Output of a DFT surrogate for materials that may not exist (not calculations)

When the Zr5Ge3(0001)/AgInTe2(001) interface is calculated with ML-r2SCAN+rVV10 (remark: this method failed a lab check), the work of separation is 2.46 J/m². We ran ML-r2SCAN+rVV10 on the CuAlTe2(001)/Ta2O5(111) interface (remark: this method failed a lab check) and found that its work of separation is 0.47 J/m².